{"compound": "non-crystalline Fe43Al30W27 (at.%)", "method": "ML-r2SCAN", "remark": "a learned potential made the glass", "formation energy per atom (E_form) [eV atom⁻¹]": 0.1}
{"compound": "AgLaV2Se4", "space_group": "P2, #3", "method": "ML-HSE06", "estimated band-gap energy [eV]": 1.7}
{"compound": "Ti13Ta3N16", "space_group": "Pm-3m, #221", "method": "ML-r2SCAN", "E_f [eV atom⁻¹]": -1.8}
{"compound": "LiLa4CoO8", "space_group": "Cmmm, #65", "method": "ML-r2SCAN+U", "mh* [m₀]": 6}